## HgVO₃ (No. 62), vacant oxygen site, in the growth that favours it most
ML-r²SCAN with HSE06 band edges results
remark: further charges may be stable
defect formation energy with EF halfway between the VBM and CBM: 1.44 eV

## Ge(TeO₃)₂ (No. 14), interstitial hydrogen
ML-DD-RSH-CAM results
remark: further charges may be stable
charge-state transition level (0/−1) referenced to the VBM: 5.27 eV

## SrHf4N6 (Cc)
ML-r2SCAN results
remark: without LO-TO splitting
highest phonon wavenumber at q = 0 (without LO–TO splitting): 761 cm⁻¹

## monoclinic In₂Ge₂O₇(110)/orthorhombic Ag₂SO₄(111) heterointerface
ML-r²SCAN+rVV10 with HSE06 band edges results
valence band offset (In₂Ge₂O₇ relative to Ag₂SO₄): -1.50 eV

## BaAg₆Sb₄ (No. 174)
ML-r2SCAN results
modulus of rigidity: 15.2 GPa

## non-crystalline Si–As–S (11 at.% Si, 4 at.% As and 85 at.% S)
an ML model of a learned potential results
density ρ: 1.93 g/cm³

## D0a Cu₃Al(100) on t-HfO₂(100)
ML-r²SCAN+rVV10 results
remark: this method failed a lab check
work of interfacial separation: 1.29 J m⁻²

## In₀.₄₃₇₅Al₀.₃₇₅Ga₀.₁₈₇₅As₀.₉₃₇₅P₀.₀₆₂₅–MgTe₀.₀₆₂₅S₀.₉₃₇₅ heterointerface, coherently strained to (001)-oriented AlAs₀.₆₂₅P₀.₃₇₅
ML-HSE06 + spin-orbit coupling results
remark: this method failed a lab check
conduction band offset (MgS₀.₉₃₇₅Te₀.₀₆₂₅ relative to In₀.₄₃₇₅Al₀.₃₇₅Ga₀.₁₈₇₅As₀.₉₃₇₅P₀.₀₆₂₅): 0.39 eV